{"compound": "La5SiNiAs", "space_group": "C2/m", "method": "ML-r2SCAN meta-GGA", "cohesive energy (E_coh) [eV/atom]": 4.71}
{"compound": "CaNiMnAs2", "space_group": "I-4m2", "method": "ML-r2SCAN meta-GGA", "cohesive energy (E_coh) [eV/atom]": 3.87}
{"compound": "SiSn2F12", "space_group": "P1", "method": "ML-r2SCAN meta-GGA", "cohesive energy (E_coh) [eV/atom]": 4.35}
{"compound": "Th4Sc2In3Ir6", "space_group": "P2", "method": "ML-r2SCAN meta-GGA", "cohesive energy (E_coh) [eV/atom]": 6.32}
{"compound": "SrCa2BiN3", "space_group": "Imm2", "method": "ML-r2SCAN meta-GGA", "cohesive energy (E_coh) [eV/atom]": 3.96}
{"compound": "K2Mn3Ga2Hg4Pd5", "space_group": "Pnma", "method": "ML-r2SCAN meta-GGA", "cohesive energy (E_coh) [eV/atom]": 2.77}
{"compound": "Ba7Ni5BiP4", "space_group": "I-4", "method": "ML-r2SCAN meta-GGA", "cohesive energy (E_coh) [eV/atom]": 3.95}
{"compound": "Pt2Sc3Sn", "space_group": "Pnma", "method": "ML-r2SCAN meta-GGA", "cohesive energy (E_coh) [eV/atom]": 5.57}